Surrogate-model predictions

Task: estimate the ML-predicted r²SCAN+rVV10 result for Cmc21 WP2(010) on P42/nmc HfO2(101) (remark: this method failed a lab check: work of separation).
Answer: work of separation 0.76 J m⁻²

Task: estimate the ML-predicted r²SCAN+rVV10 result for P42/mnm TaO2(100) on R-3m B13C2(0001).
Answer: work of separation 3.68 J m⁻²

Q: What does ML-predicted r²SCAN+rVV10 give for Sb(01-15) on a Ge2Sb2Te5(0001) substrate (remark: this method failed a lab check: work of separation)?
A: The work of separation is 0.24 J m⁻².

Task: estimate the ML-predicted r²SCAN+rVV10 result for VTc(110) on a ZnSnAs2(110) substrate (remark: this method failed a lab check: work of separation).
Answer: work of separation 2.8 J m⁻²

Task: estimate the ML-predicted r²SCAN+rVV10 result for KMgF3(110) (cubic perovskite structure) covered by Rh(001) (remark: this method failed a lab check: a work of adhesion's change between two substrates).
Answer: work of separation 0.71 J m⁻²

Q: What does ML-predicted r²SCAN+rVV10 give for NbAu2(10-11) on a NbGa3(101) substrate?
A: The work of separation is 3.02 J m⁻².

Q: What does ML-predicted r²SCAN+rVV10 give for AgAlS2(101) on a ZnTe(110) substrate?
A: The work of separation is 0.6 J m⁻².

Task: estimate the ML-predicted r²SCAN+rVV10 result for P21/c Ca3WO6(010) on Cc Ga2Se3(010).
Answer: work of separation 1.17 J m⁻²

Q: What does ML-predicted r²SCAN+rVV10 give for Ta3S2(010) on a V2B3(010) substrate?
A: The work of separation is 1.9 J m⁻².

Q: What does ML-predicted r²SCAN+rVV10 give for Fd-3m SrPd2(111) on P-6m2 TaN(10-10)?
A: The work of separation is 1.95 J m⁻².

Task: estimate the ML-predicted r²SCAN+rVV10 result for Sr4As2O(001) on a Ba3In2O6(001) substrate.
Answer: work of separation 0.9 J m⁻²

Task: estimate the ML-predicted r²SCAN+rVV10 result for Pt(110) on a Fe3Si(110) substrate.
Answer: work of separation 5.04 J m⁻²

Task: estimate the ML-predicted r²SCAN+rVV10 result for Ta2Ni(211) on a LiF(100) substrate (remark: this method failed a lab check: work of separation).
Answer: work of separation 0.67 J m⁻²

Task: estimate the ML-predicted r²SCAN+rVV10 result for AlN(0001)A on a GaS(0001) substrate.
Answer: work of separation 0.62 J m⁻²

Q: What does ML-predicted r²SCAN+rVV10 give for NdHg(110) on a LaCuO3(01-12) substrate?
A: The work of separation is 5.41 J m⁻².

Task: estimate the ML-predicted r²SCAN+rVV10 result for TiC(100) on a Ca(100) substrate.
Answer: work of separation 1.69 J m⁻²

Task: estimate the ML-predicted r²SCAN+rVV10 result for CrO2(110) on a GdVO4(100) substrate (remark: this method failed a lab check: work of separation).
Answer: work of separation 1.48 J m⁻²

Task: estimate the ML-predicted r²SCAN+rVV10 result for Bi2Te3(0001) on a K3As(0001) substrate.
Answer: work of separation 0.44 J m⁻²

Task: estimate the ML-predicted r²SCAN+rVV10 result for Na(110) on Si-ended La2SiO5(010) (X1 oxyorthosilicate structure) (remark: this method failed a lab check: a work of adhesion's change between two substrates).
Answer: work of separation 0.62 J m⁻²

Q: What does ML-predicted r²SCAN+rVV10 give for Zr5Te4(110) on a BaZnF4(110) substrate (remark: this method failed a lab check: work of separation)?
A: The work of separation is 0.84 J m⁻².

Task: estimate the ML-predicted r²SCAN+rVV10 result for LaRu2(100) on a Mo(111) substrate.
Answer: work of separation 4.43 J m⁻²

Task: estimate the ML-predicted r²SCAN+rVV10 result for IrSi(011) on a Zr2Si(101) substrate.
Answer: work of separation 3.92 J m⁻²

Q: What does ML-predicted r²SCAN+rVV10 give for CuPd(110) on LiGaO2(010) (β-NaFeO2 structure) (remark: this method failed a lab check: a work of adhesion's change between two substrates)?
A: The work of separation is 1.44 J m⁻².

Q: What does ML-predicted r²SCAN+rVV10 give for NbN(001) (rock salt structure) covered by AgMg(110) (remark: this method has passed no lab check, and failed one on pairs that react)?
A: The work of separation is 1.43 J m⁻².

Task: estimate the ML-predicted r²SCAN+rVV10 result for TiN(110) (rock salt structure) covered by Pb(001) (remark: this method has passed no lab check, and failed one on pairs that react).
Answer: work of separation 1.32 J m⁻²

Q: What does ML-predicted r²SCAN+rVV10 give for Cmcm La3TaO7(001) on F-43m GaN(110)?
A: The work of separation is 1.57 J m⁻².

Task: estimate the ML-predicted r²SCAN+rVV10 result for P-3m1 HfSe2(0001) on P63/m Sr3GaN3(0001).
Answer: work of separation 0.54 J m⁻²

Q: What does ML-predicted r²SCAN+rVV10 give for SrMg2As2(0001) on a SnTe(100) substrate?
A: The work of separation is 0.57 J m⁻².

Task: estimate the ML-predicted r²SCAN+rVV10 result for Pm-3m TmIn3(100) on Fm-3m Mg2Ge(110) (remark: this method failed a lab check: work of separation).
Answer: work of separation 1.49 J m⁻²

Task: estimate the ML-predicted r²SCAN+rVV10 result for PtGe2(110) on a Sb(0001) substrate.
Answer: work of separation 0.52 J m⁻²

Task: estimate the ML-predicted r²SCAN+rVV10 result for K2O(110) on a Si3Ge(112) [diamond structure (110)] substrate.
Answer: work of separation 1.75 J m⁻²

Task: estimate the ML-predicted r²SCAN+rVV10 result for Ni2Si(100) on a CuBSe2(110) substrate (remark: this method failed a lab check: work of separation).
Answer: work of separation 1.47 J m⁻²